Properties predicted by machine learning for real and hypothetical materials (not calculations)

With ML-r2SCAN, we obtain for Na3Ba3GaAs4 (space group P6_3mc) a predicted band gap of 0.86 eV.